Estimates, from a fitted model

compound | ML-estimated electrical resistivity [μΩ·cm]
Eu0.48Sr0.52 | 58
Zr2Ag2Sn5 | 59
CuAg2Co2Se5 | 195
Pr(Ge3Co)4 | 98
LuPtC2 | 82
Nb2CSe | 58
Y4.99Lu0.01Pd2In4 | 75
TbTe0.95S0.05 (Fm-3m) | 89
Sr2Ir3O9 | 227
Co0.6V1.4HfGa | 102
Fe7CoPb2 | 57
CaIrIn5 | 18.6
Pr3Mg3Mn | 154
YbNi2As2 | 49.5
Co2NbGe | 85
Mn3N | 161
PrAl2Ir2C | 85
Ta2CuS4 | 250
GdSb2Au (P4/nmm) | 51
Mn2Cd5 | 35.5
Co3Ge2S2 | 257
SrOs2As2 | 91
Ho3Sb7 | 76
Cu2Mo3N (P4132) | 61